Q: What does ML-r²SCAN+rVV10 give for rhombohedral AcIn2TlBr6 in R3?
A: The hole mass is 2.2 m_e.

Task: estimate the ML-r²SCAN result for orthorhombic TiYN in Pmmn.
Answer: formation energy -1.3 eV/atom

Task: estimate the ML model of a dielectric-dependent hybrid + spin-orbit coupling result for the β-Ga1.75In0.25O3/β-Al0.25In0.5Ga1.25O3 heterojunction, pseudomorphic on β-Al0.75In0.25GaO3(010) (remark: this method failed a lab check).
Answer: electron barrier from the first layer into the second -0.1 eV

Task: estimate the ML-HSE06 + spin-orbit coupling result for the In0.25Al0.3125Ga0.4375N/Ga0.3125Al0.6875N heterojunction, pseudomorphic on GaN(0001) (remark: this method failed a lab check).
Answer: electron barrier from the first layer into the second 1.2 eV

Task: estimate the ML-r²SCAN result for monoclinic Sn2Mg3Ge4 in C2/m.
Answer: shear modulus 19 GPa

Task: estimate the ML-r²SCAN result for the (001) surface of Dy2In2WO8 in I41/a (remark: 4f levels left out).
Answer: ionization energy 4.2 eV

Task: estimate the ML-r²SCAN+rVV10 with HSE06 band edges result for Pm-3m PdCu3(110) on R-3m KPrO2(10-14) (remark: this method failed a lab check; 4f levels left out).
Answer: electron barrier 2.1 eV

Task: estimate the ML-r²SCAN with HSE06's shift result for Ge23Sn3Te27Se47 glass (remark: a learned potential made the glass; this method failed a lab check).
Answer: estimated Tauc gap 1.0 eV